Estimated by a model fitted to DFT

1. bulk 2H-MoS2, nearest-neighbour pair of Ca at a site normally held by Mo and C on the S sublattice: estimated HSE06 (remark: shallow levels aren't counted) location of ε(0/-1) above the valence band edge 0.64 eV
2. diamond-cubic Ge [Fd3̄m], pair made of the vacancy and a substitutional vanadium dopant: surrogate HSE (remark: shallow levels aren't counted) transition level above valence band (-2/-3) 0.48 eV
3. HfZrO4 [Pc], nearest-neighbor pair of a titanium atom occupying a hafnium site and scandium in place of one zirconium atom, an ordered alloy: ML-estimated HSE06 (remark: shallow levels aren't counted) transition level above valence band (0/-1) 0.77 eV
4. α-Al2O3, Be on Al's site next to S on O's site: estimated HSE06 (remark: shallow levels aren't counted) 0/-1 level, VBM-referenced 2.43 eV
5. 4H-SiC, O_Si-N_i pair: estimated HSE06 (remark: shallow levels aren't counted) energy of the +2/+1 transition above the valence band top 0.15 eV
6. C [Fd-3m], single O atom replacing C and an interstitial F atom side by side: ML-estimated HSE06 (remark: shallow levels aren't counted) transition level above valence band (+1/0) 1.85 eV
7. zinc-blende InP, single Ni interstitial adjacent to substitutional Li on the In site: estimated HSE06 (remark: shallow levels aren't counted) thermodynamic 0/-1 level above the valence band 0.96 eV
8. zircon-type ZrSiO4, Ge atom occupying a Si site beside Ga at a Zr site: ML-predicted HSE06 (remark: shallow levels aren't counted) transition level above valence band (+1/0) 0.31 eV
9. InGaZnO4 [P2/m], W replacing a Zn atom beside La at a Zn site, an ordered alloy: ML-estimated HSE06 (remark: shallow levels aren't counted) transition level above valence band (+2/+1) 2.86 eV
10. monoclinic HfO2, nearest-neighbor pair of Nb substituting for Hf and substitutional Nb on the Hf sublattice: ML-predicted HSE06 (remark: shallow levels aren't counted) transition level above valence band (+1/0) 3.73 eV
11. MgO [Fm-3m], interstitial H paired with a Mg_i interstitial: ML-estimated HSE06 (remark: shallow levels aren't counted) thermodynamic charge transition level (+3/+1) from the valence band 3.37 eV
12. cubic CeO2, nearest-neighbor pair of a Ti_Ce substitution and silver in place of one cerium atom: estimated HSE06 (remark: shallow levels aren't counted) transition level above valence band (+1/0) 0.81 eV
13. h-BN, single Hf atom replacing B directly beside a single Cr interstitial: surrogate HSE06 (remark: shallow levels aren't counted) transition level for 0/-1 relative to the VBM 4.75 eV
14. bixbyite Sc2O3, arsenic replacing a scandium atom paired with niobium substituting for scandium: estimated HSE06 (remark: shallow levels aren't counted) (0/-1) level measured from the valence band maximum 4.27 eV
15. wurtzite AlN [P63mc], Sr on Al's site next to Ti on Al's site: ML-predicted HSE06 (remark: shallow levels aren't counted) energy of the +1/0 transition above the valence band top 0.77 eV
16. bixbyite In2O3, W occupying one In site immediately neighbouring the C_In substitutional defect: ML-predicted HSE06 (remark: shallow levels aren't counted) location of ε(+2/+1) above the valence band edge 2.49 eV
17. wurtzite GaN, complex of a La atom occupying a Ga site and Mn replacing a Ga atom: estimated HSE06 (remark: shallow levels aren't counted) transition level for +2/+1 relative to the VBM 0.39 eV
18. β-Ga2O3, Si substituting for Ga and the C_i defect side by side: ML-predicted HSE06 (remark: shallow levels aren't counted) thermodynamic +3/+2 level above the valence band 2.13 eV
19. hexagonal La2O3, nearest-neighbour pair of Cu on the La sublattice and one P atom in place of a host O atom: estimated HSE06 (remark: shallow levels aren't counted) thermodynamic charge transition level (+5/+3) from the valence band 1.69 eV
20. zinc-blende ZnTe, vacancy left by a missing Te atom paired with Mo substituting for Zn at nearest-neighbour distance: surrogate HSE06 (remark: shallow levels aren't counted) E(+2/0) − E_VBM 0.94 eV
21. β-Si3N4, Te_N-V_N complex: ML-predicted HSE06 (remark: shallow levels aren't counted) transition level above valence band (+2/+1) 1.99 eV
22. anatase (TiO2), Be on Ti's site next to interstitial H: surrogate HSE06 (remark: shallow levels aren't counted) +2/+1 ionization level above the VBM 0.68 eV
23. rutile SnO2, 1NN complex of the C_i defect with substitutional Al on the Sn site: ML-HSE06 (remark: shallow levels aren't counted) transition level for +3/+1 relative to the VBM 2.36 eV
24. monoclinic ZrO2, complex of La at a Zr site and W replacing a Zr atom: ML-predicted HSE06 (remark: shallow levels aren't counted) +2/+1 thermodynamic level (from VBM) 0.44 eV
25. zinc-blende ZnS, nearest-neighbor pair of Zr at a Zn site and a Ta_Zn substitution: ML-HSE06 (remark: shallow levels aren't counted) energy of the +2/+1 transition above the valence band top 1.79 eV
26. tungstenite (WS2) [P63/mmc], tantalum substituting for tungsten beside a silicon atom occupying a tungsten site: estimated HSE06 (remark: shallow levels aren't counted) thermodynamic -2/-3 level above the valence band 1.27 eV
27. quartz-type GeO2, complex of La substituting for Ge and substitutional Al on the Ge site at nearest-neighbour separation: ML-estimated HSE06 (remark: shallow levels aren't counted) position of the -1/-2 level above the VBM 3.24 eV
28. silicon, Cl at a site normally held by Si directly beside H at a site normally held by Si: ML-HSE06 (remark: shallow levels aren't counted) transition level above valence band (+1/0) 0.73 eV
29. α-quartz SiO2, nearest-neighbour configuration of the Hf_Si substitutional defect and Li on the Si sublattice: ML-HSE06 (remark: shallow levels aren't counted) -1/-2 level relative to the VBM 4.46 eV
30. rhombohedral LaAlO3, Lu-on-Al substitution as a nearest neighbour of the Mg_Al substitutional defect: ML-predicted HSE06 (remark: shallow levels aren't counted) ε(+1/0) − E_V 0.42 eV
31. zinc-blende SiGe, one H atom in an interstitial position and Bi at a site normally held by Si side by side, an ordered alloy: ML-estimated HSE06 (remark: shallow levels aren't counted) +2/0 level relative to the VBM 0.02 eV
32. bulk 2H-WSe2, Lu_W-H_i pair: surrogate HSE06 (remark: shallow levels aren't counted) transition level above valence band (0/-1) 0.42 eV